Estimated by a model fitted to DFT

formula & theory & remark & work per unit area to separate the interface into two free surfaces [J/m²] \\
\hline
I41/amd Sn(100) on Fddd Sc2S3(001) & ML-estimated r²SCAN+rVV10 & this method failed a lab check: work of separation & 0.64 \\
InS(010) [Pnnm]/YPtSb(110) [F-43m] interface & ML-estimated r²SCAN+rVV10 & - & 1.38 \\